Learned estimates of DFT results for known or invented materials.

When amorphous As oxynitride with 35% N is calculated with ML-r2SCAN (remark: a learned potential made the glass), the estimated band gap including tail states is 2.34 eV.
When a ScSi electrode on Al2O3 is calculated with ML-r2SCAN (remark: a learned potential made the glass), the unrelaxed interfacial separation energy per unit area is 2.46 J/m2.
When Pd4Al5Mn2HfY in #139 is calculated with ML-r2SCAN, the ħω_p is 3.11 eV.
We ran ML-r2SCAN on a (100)-oriented surface of CdCu2GeTe2S2 in #5 and found that its ionization potential is 4.86 eV.
When cubic SrSe(100) with a rhombohedral MoS2(0001) overlayer is calculated with ML-r2SCAN+rVV10 with HSE06 band edges, the ΔEv (MoS2 relative to SrSe) is -0.47 eV.
We ran ML-r2SCAN+rVV10 on the (100) surface of ScB3O6 in Pbcn and found that its ionization potential is 7.64 eV.
When Tc3Cu2Be2GeO14 in #166 is calculated with ML-r2SCAN, the compression modulus is 196 GPa.
We ran ML-r2SCAN+rVV10 with HSE06 band edges on orthorhombic BaZnOS(010) with a monoclinic ZrSe3(001) overlayer and found that its ΔEv (ZrSe3 relative to BaZnOS) is 0.35 eV.
When GaAs with a Nd0.7N0.3O1.5 overlayer is calculated with ML-r2SCAN with hybrid band edges (remark: a learned potential made the glass; this method failed a lab check; 4f levels left out), the conduction band offset (Nd0.7N0.3O1.5 relative to GaAs) is 1.58 eV.
We ran ML-r2SCAN+rVV10 with HSE06 band edges on α-Al(100) on cubic Y2O3(110), lattice match 2 (remark: this method failed a lab check) and found that its n-type barrier height is 1.28 eV.
When the (1-10) surface of RbY(SeO3)Cl2 in P-1 is calculated with ML-r2SCAN, the surface energy γ is 0.25 J/m2.
When hexagonal CdS(10-10) deposited on rhombohedral double perovskite Ba2BiSbO6(11-20) is calculated with ML-r2SCAN+rVV10 (remark: this method failed a lab check), the ideal work of separation is 0.66 J/m2.